Machine-learning estimates, not calculations

## P-3m1 AgScSe2(10-12) grown on Pnma MoO3(100)
surrogate r²SCAN+rVV10 results
ideal work of separation: 0.6 J/m2

## P21/c As2Se3(010) on F-43m AlSb(110)
surrogate r²SCAN+rVV10 results
ideal work of separation: 0.5 J/m2

## Pnma NiGe(101) grown on P4_12_12 TeO2(110)
surrogate r²SCAN+rVV10 results
remark: this method failed a lab check: work of separation
ideal work of separation: 0.8 J/m2

## I4/mmm HfH2(101) grown on Pnma NiGe(011)
surrogate r²SCAN+rVV10 results
ideal work of separation: 2 J/m2